Machine-learning estimates, not calculations

TaTe₂(201̄) [C2/m]/CrSb(0001) [P6₃/mmc]
functional: ML-estimated r2SCAN+rVV10
work of separation: 1.11 J m-2

CuAu(001) [P4/mmm]/ThRh₃(110) [Pm3̄m]
functional: ML-estimated r2SCAN+rVV10
work of separation: 4.13 J m-2

MgCN₂(011̄2) [R3̄m]/MgH₂(100) [P4₂/mnm]
functional: ML-estimated r2SCAN+rVV10
work of separation: 0.37 J m-2

Ti(0001) on RuB2(210) (ruthenium diboride structure)
functional: ML-estimated r2SCAN+rVV10
remark: this method has passed no lab check, and failed one on pairs that react
work of separation: 5.15 J m-2

Ti₃AlN(110) [Pm3̄m]/Ta₃Al₂C(110) [P4₁32]
functional: ML-estimated r2SCAN+rVV10
work of separation: 4.3 J m-2

LaNi₂(110) [Fd3̄m]/Nb₃Au(100) [Pm3̄n]
functional: ML-estimated r2SCAN+rVV10
work of separation: 3.41 J m-2

NbIr(110) [P4/mmm]/Ge(111) [Fd3̄m]
functional: ML-estimated r2SCAN+rVV10
remark: this method failed a lab check: work of separation
work of separation: 3.2 J m-2

Pt(100) [Fm3̄m]/Sr₃SnO(100) [Pm3̄m]
functional: ML-estimated r2SCAN+rVV10
work of separation: 3.03 J m-2

I4/mmm Ba4As2O(001) on F-43m AlAs(110)
functional: ML-estimated r2SCAN+rVV10
work of separation: 0.63 J m-2

P-3m1 Ta2C(0001) on Im-3m Ra(100)
functional: ML-estimated r2SCAN+rVV10
work of separation: 1.4 J m-2

CoAsS(010) [Pca2₁]/AgCuS(010) [Cmcm]
functional: ML-estimated r2SCAN+rVV10
work of separation: 1.1 J m-2

BaTiO₃(210) [P4mm]/TlBiS₂(101̄4) [R3̄m]
functional: ML-estimated r2SCAN+rVV10
work of separation: 1.13 J m-2

Be(0001)/IrO₂(100) (rutile type) stack
functional: ML-estimated r2SCAN+rVV10
remark: this method has passed no lab check, and failed one on pairs that react
work of separation: 5.23 J m-2

AgScO₂(0001) [R3̄m]/Sr₃V₂O₈(0001) [R3̄m]
functional: ML-estimated r2SCAN+rVV10
work of separation: 1.36 J m-2

MgI₂(011̄1) [P3̄m1]/BaTe₃(001) [P4̄2₁m]
functional: ML-estimated r2SCAN+rVV10
work of separation: 0.26 J m-2

TaAs(001) [I4₁md]/CuAl₂(110) [I4/mcm]
functional: ML-estimated r2SCAN+rVV10
work of separation: 3.31 J m-2